Approximate values: calculated results with some random noise added.

The approximate HSE06 hybrid DFT functional places the interface segregation energy E_seg with respect to bulk Si for Na_i at the Si0.5Ge0.5/Si(110) heterointerface (1.19×10¹⁴/cm²) (remark: the alloy is an ordered stand-in) at about -0.2 eV.
Note that the approximate HSE06 hybrid DFT interface segregation energy E_seg with respect to bulk Si for magnesium occupying Ge or Si lattice sites at the interface of germanium on (110)-oriented silicon (1.59×10¹⁴/cm²) is about -1.04 eV.
Based on approximate HSE06 hybrid DFT, the energy to transfer the dopant from the GaAs interior to the interface for O as an interstitial at the interface of GaAs on Ge(001) (1.55×10¹⁴ per cm²) (remark: a nearly equal site gives another shift) is estimated at -0.59 eV.
[approximate r2SCAN meta-GGA] The energy to transfer the dopant from the GaAs interior to the interface for interstitial F at the In0.25Ga0.75As/GaAs(001) interface (0.78×10¹⁴/cm²) is -0.18 eV.
For C in place of N at the interface of AlN on GaN(0001) (2.85×10¹⁴ per cm²), the approximate r2SCAN meta-GGA energy to transfer the dopant from the AlN interior to the interface is about -1.20 eV.
As for Mg in place of Al or Ga at the interface of AlAs on GaAs(001) (1.56×10¹⁴ per cm²), the energy to transfer the dopant from the AlAs interior to the interface with approximate r2SCAN meta-GGA comes out at about 0.0 eV.
For the energy to transfer the dopant from the Si0.5Ge0.5 interior to the interface of O_i at the Si0.5Ge0.5/Si(111) heterointerface (0.65×10¹⁴/cm²) (remark: the alloy is an ordered stand-in), approximate r2SCAN meta-GGA yields 0.0 eV.
[approximate HSE06 hybrid DFT] The energy to transfer the dopant from the In0.5Al0.5As interior to the interface for S replacing As or P at the interface of In0.5Al0.5As grown on InP(001) (1.43×10¹⁴/cm²) is about 0.0 eV.
Using approximate r2SCAN meta-GGA, we find that the energy to transfer the dopant from the Si0.75Ge0.25 interior to the interface for an interfacial B_Ge or B_Si defect in the Si0.75Ge0.25/Si(001) heterostructure (1.69×10¹⁴/cm²) (remark: the alloy is an ordered stand-in) is 0.00 eV.
For the energy to transfer the dopant from the In0.5Al0.5P interior to the interface of substitutional B on the Al, Ga or In site at the In0.5Al0.5P/In0.5Ga0.5P(001) heterointerface (1.55×10¹⁴/cm²), approximate r2SCAN meta-GGA yields -0.01 eV.
Estimated interface segregation energy E_seg with respect to bulk Si for Ge in place of Si at the interface of GaP on Si(001) (1.69×10¹⁴ per cm²) (approximate HSE06 hybrid DFT): 0.02 eV.
Using approximate r2SCAN meta-GGA, we find that the energy to transfer the dopant from the GaN interior to the interface for Fe replacing Al or Ga at the interface of AlN grown on GaN(0001) (2.85×10¹⁴/cm²) is -0.15 eV.
Approximate r2SCAN meta-GGA predicts the energy to transfer the dopant from the Si0.75Ge0.25 interior to the interface for substitutional Al on Ge or Si sites at the Si/Si0.75Ge0.25(001) heterointerface (0.83×10¹⁴/cm²) (remark: the alloy is an ordered stand-in) to be 0.0 eV.
System: Mg in place of Ge or Si at the interface of Si0.5Ge0.5 on Ge(001) (1.55×10¹⁴ per cm²) (remark: the alloy is an ordered stand-in); functional: approximate r2SCAN meta-GGA; interface segregation energy E_seg with respect to bulk Ge: 0.08 eV.
The value we adopt for the approximate r2SCAN meta-GGA energy to transfer the dopant from the In0.5Ga0.5P interior to the interface of N replacing As or P at the interface of In0.5Ga0.5P grown on GaAs(001) (1.56×10¹⁴/cm²) is about 0.00 eV.
For an interfacial Se_Ge or Se_Si defect in the Si0.5Ge0.5/Si(111) heterostructure (1.95×10¹⁴/cm²) (remark: the alloy is an ordered stand-in), we find the approximate r2SCAN meta-GGA energy to transfer the dopant from the Si0.5Ge0.5 interior to the interface to be -0.01 eV.
Note on Bi substituting for Ge or Si at the interface of Ge grown on Si0.25Ge0.75(001) (1.59×10¹⁴/cm²) (remark: the alloy is an ordered stand-in): energy to transfer the dopant from the Si0.25Ge0.75 interior to the interface with approximate r2SCAN meta-GGA is about 0.0 eV.
Checked the approximate r2SCAN meta-GGA energy to transfer the dopant from the Si0.5Ge0.5 interior to the interface for an interfacial Mg_Ge or Mg_Si defect in the Si0.5Ge0.5/Si(001) heterostructure (1.69×10¹⁴/cm²) (remark: the alloy is an ordered stand-in) and got about 0.1 eV.
